# Output of a DFT surrogate for materials that may not exist

ML-r²SCAN, quasi-harmonic to first order run on Y5B6 (Cmmm, no. 65) finished: mean linear thermal expansion coefficient at room temperature from r2SCAN = 8.3 ×10⁻⁶ K⁻¹
ML-r²SCAN, quasi-harmonic to first order run on Li4ScGa2 (R3m, no. 160) finished: mean linear thermal expansion coefficient at room temperature from r2SCAN = 26.3 ×10⁻⁶ K⁻¹
ML-r²SCAN, quasi-harmonic to first order run on HfCrGe (R3m) finished: mean linear thermal expansion coefficient at room temperature from r2SCAN = 9.7 ×10⁻⁶ K⁻¹
ML-DFT-r2SCAN run on V2MnSi6 (C222, no. 21) finished: orientation-averaged linear expansion coefficient α(300 K) = 8.5 ×10⁻⁶ K⁻¹